* non-crystalline Hf₃₄Si₁₇Se₄₉: ML-r2SCAN+rVV10 (remark: a learned potential made the glass) elastic modulus (E) 60 GPa
* non-crystalline 84.4HfO₂·15.6B₂O₃: ML-r2SCAN+rVV10 (remark: a learned potential made the glass) elastic modulus (E) 129 GPa
* amorphous B60Zr40: ML-DFT-r2SCAN (remark: a learned potential made the glass; the modulus is about 15% above a fully relaxed glass's) elastic modulus (E) 208 GPa
* a-Ca₆₇Cu₁₈Zr₁₅: ML-DFT-r2SCAN (remark: a learned potential made the glass; the modulus is about 15% above a fully relaxed glass's) elastic modulus (E) 21.9 GPa